Values estimated by a neural network for real and hypothetical materials.

NiPt3As2 (Imma), (211) surface by ML-r²SCAN → work function φ 5.03 eV
GdRhSb (P-62m) by ML-PBEsol with spin–orbit coupling → bulk resistivity at room temperature 76 μΩ cm
(10-110) MgTiN₂ surface (R-3m, No. 166), from the bulk band edges by ML-r²SCAN → VBM depth below vacuum 4.21 eV
AlGaN₂ (110) [wurtzite (10-10)] deposited on magnesium silicon nitride (010) by ML-r2SCAN+rVV10 (remark: this method failed a lab check) → W_sep 4.21 J m⁻²
interface between Gd₃Si₅ and c-BN (001) by ML-r2SCAN with HSE06 band edges (remark: this method failed a lab check; 4f levels left out) → Schottky barrier Φn 3.37 eV
Pr5SbTe2 (Fm-3m) by ML-r²SCAN → direction-averaged coefficient of linear thermal expansion (CLTE) at 300 K 11.4 ppm/K
Y₅Hf₃In₂As₄ (Cmc2₁, No. 36) by ML-r2SCAN+rVV10 → predicted E_gap 0.00 eV
Sr₂ZnRhO₆ (I4/m, No. 87) by ML-r²SCAN (remark: without LO-TO splitting) → maximum zone-center phonon frequency (no LO-TO splitting) 712 cm^-1
(100) Sc₅ZrZn₆ surface (Immm, No. 71) by ML-r²SCAN → work function φ 3.93 eV
non-crystalline 33.1Ga₂O₃–32.2K₂O–34.7WO₃ (mol%) by ML-r2SCAN with HSE06's shift (remark: a learned potential made the glass; this method failed a lab check) → predicted Tauc optical gap 4.47 eV
CuGe₂Te₃ (P-3m1, No. 164), neutral Ge vacancy, Ge-rich by ML-r2SCAN+rVV10 → formation enthalpy 0.14 eV
junction between K₀.₅Ag₀.₅TaO₃ and lanthanum scandate, pseudomorphic on NdGaO₃(001) by an ML model of a dielectric-dependent hybrid with spin–orbit coupling (remark: this method failed a lab check) → valence-band offset (K₀.₅Ag₀.₅TaO₃ minus LaScO₃) 0.24 eV
non-crystalline As₂₅Te₄₀S₃₅ by ML-r2SCAN+rVV10 (remark: a learned potential made the glass) → formation energy 0.04 eV per atom
Mg₂Al₃TiS₈ (R-3m, No. 166) by ML-HSE → high-frequency dielectric constant 5.30
(201) Cs₃SbTe₄ surface (Pnma, No. 62) by ML-r2SCAN+rVV10 → γ_surf 0.25 J m⁻²
LiRhSi₂ (Fm-3m, No. 225) by ML-r²SCAN → incompressibility 147 GPa
Sc₂CoIn₂ (P4/mbm, No. 127) by ML-r²SCAN → incompressibility 78 GPa
Ag₂GeO₃ (Aem2, No. 39) by ML-HSE06 with spin-orbit coupling where it matters, over all directions → me* 0.41 mₑ
GaSnAsO₆ (P-31c, No. 163), neutral O vacancy, O-rich by ML-r²SCAN → formation enthalpy 4.11 eV
MgPbO3 (Cc) by ML-r²SCAN → r2SCAN electronic dielectric constant 5.04
non-crystalline 26.8Ga₂O₃–37.6ZnO–28.2SnO₂–7.4Al₂O₃ (mol%) by ML-r²SCAN (remark: a learned potential made the glass) → ε(0) 12.4
interface between a-InTaO₄ and 1L tungsten disulfide by ML-r2SCAN with hybrid band edges (remark: a learned potential made the glass; this method failed a lab check) → conduction band discontinuity (InTaO₄ relative to WS₂) 0.20 eV
(130) Ti₃O₃N₂ surface (Cmc2₁, No. 36) by ML-r²SCAN → γ_surf 1.07 J m⁻²
MgPdZn (Cm, No. 8) by ML-r²SCAN → predicted E_gap 0.00 eV